Machine-learning estimates, not calculations

crystal, method, separation work [J/m2]
HfZrO4 (102) [P2_1] [ferroelectric hafnia (210)] grown on GeO2 (10-10) [P3_121], ML-r²SCAN+rVV10, 2.96
WB (001) [I4_1/amd] grown on Au (111) [Fm-3m], ML-r²SCAN+rVV10, 2.46